Learned estimates of DFT results for possibly hypothetical materials (not simulated directly)

When amorphous In86Ni14 oxide is calculated with ML-r2SCAN+rVV10 (remark: a learned potential made the glass), the density ρ is 6.80 g/cm³.
We ran ML-r2SCAN+rVV10 on amorphous Hf62Y23Zr15 oxynitride with 22% N (remark: a learned potential made the glass) and found that its density ρ is 8.05 g/cm³.
We ran ML-r2SCAN+rVV10 on amorphous Si60B31Al9 oxide (remark: a learned potential made the glass) and found that its density ρ is 2.12 g/cm³.
When a-Ga$_{20.5}$In$_{12.9}$Zn$_4$Sn$_{2.8}$O$_{59.8}$ is calculated with ML-r2SCAN+rVV10 (remark: a learned potential made the glass), the density ρ is 5.98 g/cm³.
When a-GaInAsSe (atomic ratio Ga:In:As:Se = 21:10:13:56) is calculated with ML-r2SCAN+rVV10 (remark: a learned potential made the glass), the density ρ is 4.89 g/cm³.
We ran ML-r2SCAN+rVV10 on a-Hf$_{11.4}$B$_{9.8}$W$_{8.5}$Lu$_{2.9}$O$_{67.4}$ (remark: a learned potential made the glass) and found that its density ρ is 6.27 g/cm³.
When a-Ga$_{18.8}$Al$_{11.1}$Ti$_{8.4}$O$_{61.7}$ is calculated with ML-r2SCAN+rVV10 (remark: a learned potential made the glass), the density ρ is 4.30 g/cm³.
When a-BaSbTe (atomic ratio Ba:Sb:Te = 13:64:23) is calculated with ML-r2SCAN+rVV10 (remark: a learned potential made the glass), the density ρ is 5.89 g/cm³.